Estimates for ideal, clean interfaces

{"formula": "ZrIr3(100) (Pm-3m)/Nb5Se4(110) (I4/m) interface", "xc": "ML-estimated r²SCAN+rVV10", "work of separation [J/m²]": 2.8}
{"formula": "La(111) on top of HfO2(−111) (baddeleyite structure)", "xc": "ML-estimated r²SCAN+rVV10", "remark": "this method failed a lab check: a work of adhesion's change between two substrates", "work of separation [J/m²]": 1.6}
{"formula": "I-42m Cu2ZnSiTe4(110) on Fd-3m ZnGa2O4(110)", "xc": "ML-estimated r²SCAN+rVV10", "work of separation [J/m²]": 0.92}
{"formula": "Tm(10-10) (P6_3/mmc)/WO3(001) (P4/nmm) interface", "xc": "ML-estimated r²SCAN+rVV10", "remark": "this method failed a lab check: work of separation", "work of separation [J/m²]": 4.11}